Estimates from a network trained on simulations (not simulated directly):

According to ML-r2SCAN, AlGa₅ (C2/m, #12) has an interband ε2 (3 eV) of 7.51.
According to ML-r2SCAN+rVV10, Br₂InSbAg₂ (Pmn2₁, #31) has a Young's modulus of 18.9 GPa.